# Learned estimates of DFT results for possibly hypothetical materials (not calculations)

Calculations on a (112) slab of Ag4Ta4C3 (P4/mmm, no. 123) with ML-RPBE yield an adsorption energy of H by RPBE of -0.7 eV.